Values estimated by a neural network for real and hypothetical materials.

crystal & space group & case & theory & remark & result \\
\hline
Pt (111)/NbSi$_{2}$ (11−21) & - & - & ML-r2SCAN+rVV10 & this method failed a lab check & interfacial work of separation 4.7 J/m² \\
BaBeHF3 & P21/m & (001) surface & ML-r²SCAN & - & IP 6.4 eV \\
TlZn$_{6}$Hg$_{3}$As$_{3}$I$_{10}$ & Cm & - & ML-r2SCAN+rVV10 & - & electron effective mass 0.3 mₑ \\
In$_{2}$O$_{3}$ & R-3c & Zn-for-In substitution & ML-HSE06 & further charges may be stable & ε(0/1-) − E$_{v}$ 0.8 eV \\
Li3GaN2 & P21/c & Co on Li's site & ML-DD-RSH-CAM & further charges may be stable & ε(1+/0) − E$_{v}$ 3.5 eV \\
Ta & Im-3m & dilute Ir solute & ML-r²SCAN & - & dissolution energy from the elemental solute -1.9 eV \\
ordered AgAlSe$_{1.5}$S$_{0.5}$ & C2 & Pd-for-Al substitution & an ML model of the study of a defect (r2SCAN, against HSE06's band edges) & further charges may be stable & energy of formation of the defect with the Fermi energy at the gap centre, in the growth limit that favours it 1.7 eV \\
1L-ZrNCl supported on Hf (0001) & - & - & ML-r2SCAN+rVV10 & - & ideal work of separation (unrelaxed) 1.1 J/m² \\
amorphous Ge84La11Al5 oxynitride with 12% N & - & - & ML-HSE06 & a learned potential made the glass & estimated bandgap energy with band tails included 4.0 eV \\
Sr2Ag4Zn & P21/m & (11-2) surface & an ML model of the study of adsorption in HSE06 (starting from r2SCAN's structures) & - & F adsorption energy (HSE06) -2.2 eV \\
ordered Ba$_{0.25}$Sr$_{0.75}$F$_{2}$ & Pm-3m & Pt-for-Sr substitution & ML-r2SCAN with HSE06 band edges & further charges may be stable & ε(1+/0) − E$_{v}$ 3.1 eV \\
Pt & Fm-3m & dilute S dopant & ML-r²SCAN & - & dissolution energy from the elemental solute 1.8 eV \\
Si$_{3}$Ge–a-Si$_{0.8}$P$_{0.2}$O$_{2.1}$ interface & - & - & ML-r2SCAN with hybrid band edges & a learned potential made the glass; this method failed a lab check & electron injection barrier 3.5 eV \\
BaMg3AgIn & P-6m2 & - & ML-r²SCAN & - & formation enthalpy -0.2 eV atom⁻¹ \\
Hf$_{4}$CN$_{3}$ & P-3m1 & - & ML-r²SCAN & - & estimated band gap E$_{g}$ 0.0 eV \\
amorphous Si70Al21Y9 oxide & - & - & an ML model of a learned potential & - & density ρ 2.5 g/cm^3 \\
film of Zr$_{2}$Ga on diamond (111) & - & - & ML-r²SCAN & - & interface energy 2.5 J/m² \\
Fr$_{2}$SeF$_{6}$(0001) slab & P-3m1 & - & ML-r²SCAN & - & surface energy per unit area 0.1 J/m² \\
Y$_{2}$SbO & P4/nmm & neutral Y vacancy, Y-rich & ML-r²SCAN & - & energy of formation 0.8 eV \\
As$_{7}$H$_{6}$N$_{4}$ & Cm & - & ML-HSE06 & - & estimated band gap E$_{g}$ 2.1 eV \\
Zn$_{3}$OS$_{2}$ & Cc & S-on-Zn antisite & ML-HSE06 & further charges may be stable & ε(1+/0) − E$_{v}$ 0.9 eV \\
I4/mmm NbGa3(001) on Pnma SnS(100) & - & - & ML-r2SCAN+rVV10 with HSE06 band edges & this method failed a lab check & electron Schottky barrier 0.4 eV \\
NaIn4Ag3F12 & Im-3 & - & ML-r²SCAN & - & formation enthalpy -2.1 eV atom⁻¹ \\
GaTa$_{2}$ & Fd-3m & Ta–Ga antisite pair, charge: 0 & ML-r²SCAN & - & formation energy of a close antisite pair 1.4 eV \\